Estimated by a model fitted to DFT

With ML-HSE06, we obtain for a C dopant on an Al site neighboring a W dopant on an Al site in α-alumina in R-3c, #167 a binding energy (isolated defects minus complex) for neutral pair from neutral constituents of 2.49 eV.
Calculations on a Br dopant on an O site neighboring a Sr dopant on a Hf site in monoclinic hafnium oxide in P2_1/c, #14 with ML-estimated HSE06 (remark: shallow levels aren't counted) yield a charge-state transition level (+/-) referenced to the VBM of 1.41 eV.
With ML-estimated HSE06, we obtain for Sc on Si's site next to interstitial Co in 4H-SiC in P63mc a binding energy (isolated defects minus complex) for Fermi level in the middle of the gap of 1.01 eV.
Calculations on a Mg dopant on a Zr site neighboring the O self-interstitial in monoclinic zirconia with estimated HSE06 yield a binding energy (isolated defects minus complex) for neutral pair from neutral constituents of 1.25 eV.
With ML-estimated HSE06, we obtain for Ge on La's site next to N on O's site in hexagonal La2O3 in P-3m1 (remark: shallow levels aren't counted) a charge-state transition level (4+/3+) referenced to the VBM of 1.74 eV.
Calculations on W_i diffusion in gallium nitride (q=+1) with ML-predicted HSE06 yield a migration barrier of 1.25 eV.
Calculations on interstitial O next to interstitial vanadium (V, which isn't a vacancy) in beta-Ga2O3 in C2/m with ML-HSE06 (remark: shallow levels aren't counted) yield a charge-state transition level (+/0) referenced to the VBM of 3.05 eV.
With ML-predicted HSE06, we obtain for an Al dopant on a Zr site neighboring a Ge dopant on a Hf site in monoclinic HZO in Pc, #7 (long-range-ordered alloy) (remark: shallow levels aren't counted) a charge-state transition level (-/3-) referenced to the VBM of 4.35 eV.
With ML-estimated HSE06, we obtain for Zn at a substitutional site neighboring interstitial K in silicon (remark: shallow levels aren't counted) a charge-state transition level (0/-) referenced to the VBM of 0.33 eV.
With ML-predicted HSE06, we obtain for an As dopant on an In site neighboring a Sr dopant on an In site in indium phosphide (remark: shallow levels aren't counted) a charge-state transition level (0/-) referenced to the VBM of 1.16 eV.
Calculations on a K dopant on a B site neighboring interstitial Co in cubic boron nitride with ML-estimated HSE06 yield a binding energy (isolated defects minus complex) for K_B[0] + Co_i[+] ⇌ (K_B–Co_i)[+] of 2.82 eV.
With ML-estimated HSE06, we obtain for a Ca dopant on a Si site neighboring a Zr dopant on a Si site in alpha-quartz silica in P3_221, #154 a binding energy (isolated defects minus complex) for Ca_Si[+] + Zr_Si[0] ⇌ (Ca_Si–Zr_Si)[+] of 0.68 eV.